Approximate values: calculated results with some random noise added.

The table lists the approximate HSE06 transition level ε(-2/0) measured from the VBM for Ta on the Zr site paired with Cl on the O site in baddeleyite (ZrO2) as 5.11 eV.
As for La2Zr2O7(110) deposited on ScAuSn(110), the work of separation (WoS) with approximate r²SCAN+rVV10 comes out at about 1.54 J m⁻².
In this work, the CBM of GaSb relative to AlSb for the AlSb–GaSb heterointerface, (001) orientation, at the in-plane lattice constant of In0.1875Ga0.8125Sb at the approximate HSE06 with spin–orbit coupling level is about -0.47 eV.
In the case of F on O's site next to a vacancy of O in HfSiO4 (I41/amd), the transition level ε(-2/-1) measured from the VBM from approximate PBE0 is about 6.69 eV.
The E_b ((Al_Zr-Y_Hf)^{-2} formed from Al_Zr^{-1} + Y_Hf^{-1}, positive means attraction) obtained with approximate PBE0 for Al on Zr's site next to Y on Hf's site in HfZrO4 (Pc, an ordered alloy) is 0.02 eV.
